| Compound | Space group | Functional | Remark | Result |
|---|---|---|---|---|
| Dy2TeSe2(110) slab | No. 35 | ML-DFT-r2SCAN | - | surface energy γ 0.49 J m⁻² |
| PbZr/a-Al2O3 | - | ML-DFT-r2SCAN | a learned potential made the glass | work per unit area to separate the interface without relaxation 0.66 J m⁻² |